(Na₂O)₀.₃₉(SiO₂)₀.₃₇₄(Ga₂O₃)₀.₁₂₂(In₂O₃)₀.₁₁₄ glass / ML-r²SCAN+rVV10 (remark: a learned potential made the glass) / E: 59 GPa
amorphous Si58Ge20Y11Ti11 oxide / ML-r²SCAN+rVV10 (remark: a learned potential made the glass) / E: 64 GPa